Estimates, from a fitted model

Among its properties, orthorhombic Mg₃Al₀.₉₈Eu₀.₀₂O₄Br [No. 62] has an ML-estimated average volume per atom of 12.4 Å³/atom.
Among its properties, Co₅Ge₃ has an ML-estimated compression modulus of 152 GPa.
Among its properties, CaHoS₃Sr has an ML-estimated direct bandgap of 2.41 electron volts.
Among its properties, SmAs₂H₂ has an ML-estimated formation enthalpy of -0.64 eV per atom.